# Surrogate-model predictions for possibly hypothetical materials

- amorphous Fe86B14 oxynitride with 52% N: ML-r2SCAN+rVV10 (remark: a learned potential made the glass) gravimetric density 4.9 g/cc